Predictions of a model fitted to DFT for materials that may not exist (not calculations)

ML-r2SCAN+rVV10 run on Ir(111)/B-terminated Ta2B(001) (remark: this method failed a lab check) finished: W_adh (upper limit 2 × metal surface energy) = 5.4 J m⁻²